Mo1 Pt6 Sn1 (C2) by ML-r²SCAN => estimated band gap 0.00 eV
N5 Ta1 Y2 Zn2 (I4cm), antisite Y on the Ta sublattice, in the growth limit that most favours this defect by ML-r2SCAN with HSE06 band edges (remark: further charges may be stable) => formation energy with Fermi level in mid gap 1.91 eV
Bi (0001) on top of TaB (101) by ML-r2SCAN+rVV10 (remark: this method failed a lab check) => work of separation 1.40 J/m²
Ga2 S4 Sn1 (Cccm) by ML-HSE06 => estimated band gap 2.55 eV
Cd2 O5 Sr3 (Immm), (107) surface by ML-r²SCAN => surface energy 0.74 J/m2
Cs1 Ge1 Hf2 Se2 (P63/mmc) by ML-r2SCAN+rVV10 => bulk modulus 66 GPa
Li2 S4 Si1 Sr1 (I222), substitutional Fe impurity at the Li site by ML-HSE06 (remark: further charges may be stable) => transition level above valence band (0/-1) 3.78 eV
caesium thiocyanate (Pnma), (010) surface, from the bulk band edges by ML-r2SCAN+rVV10 => ionization potential 5.59 eV
FeSbS (P21/c) by ML-r²SCAN (remark: without LO-TO splitting) => highest zone-center phonon 419 cm-1
Fe3 Ni1 Pt4 Sb16 (P2/m) by ML-r²SCAN => plasma frequency 2.30 eV
YbPd (111)/PbZrO3 (100) by ML-r2SCAN+rVV10 (remark: this method failed a lab check) => work of separation 1.65 J/m²
KNaMg3SnAs4 (Cm) by ML-r2SCAN+rVV10 => static dielectric constant 14.5
monolayer GeS on an As (0001) electrode by ML-r2SCAN+rVV10 => unrelaxed work of separation 0.32 J/m²
Si (110) contacted by ScRu by ML-r²SCAN => interface energy -0.78 J/m²
H2 I1 Nd1 O2 (P21/m) by ML-r2SCAN+rVV10 => bulk modulus 40.0 GPa
c-BN (110) contacted by IrGa by ML-r²SCAN => interface energy 3.37 J/m²
BL FeI2 by ML-r2SCAN+rVV10 (remark: this method failed a lab check) => work of separation 0.216 J/m²
amorphous Al0.6Si0.4O0.38N0.88/monolayer MoS2 stack by ML-r2SCAN with hybrid band edges (remark: a learned potential made the glass; this method failed a lab check) => electron barrier 1.83 eV
amorphous HfO2/SiRh interface by ML-r²SCAN (remark: a learned potential made the glass; this method failed a lab check) => effective work function 4.10 eV
amorphous S50Ta41Ti9 oxide by ML-r²SCAN (remark: a learned potential made the glass) => estimated gap with tail states 3.11 eV
amorphous Sb18Pb5Se69Te8 by ML-r2SCAN+rVV10 (remark: a learned potential made the glass) => density 5.09 g/cm³
Be1 Ga2 Te4 (I-4) by ML-r²SCAN => mean lattice thermal conductivity with one isotope of each element at 300 K by the Boltzmann equation in r2SCAN 7.8 W/(m K)
Cmcm LaRh(111) on Pa-3 PtP2(110) by ML-r2SCAN+rVV10 with HSE06 band edges (remark: this method failed a lab check) => electron barrier 1.06 eV
Ir1 O10 Re2 Ru3 (P-43m) by ML-HSE06 (remark: without LO-TO splitting) => highest zone-center phonon 765 cm-1